Machine-learning estimates, not calculations

* P-43m Cu3TaS4(110) on Cmc21 Bi2SiO5(100): ML-r2SCAN+rVV10 work of separation 0.78 J/m²